Properties predicted by machine learning for real and hypothetical materials.

rhombohedral Ca3V2O8 [No. 166] by ML-DFT (r2SCAN) => direction-averaged coefficient of linear thermal expansion (CLTE) at 300 K 14.3 ppm/°C
Sr4SnAs4 [P-1] by ML-r2SCAN, quasi-harmonic to first order => r2SCAN-calculated average linear thermal expansivity at T = 300 K 13.0 ppm/°C
trigonal Zn5CdGa4S12 [No. 156] by ML-r2SCAN, quasi-harmonic to first order => r2SCAN-calculated average linear thermal expansivity at T = 300 K 7.8 ppm/°C
trigonal LaGaSn [No. 156] by ML-r2SCAN, quasi-harmonic to first order => r2SCAN-calculated average linear thermal expansivity at T = 300 K 11.8 ppm/°C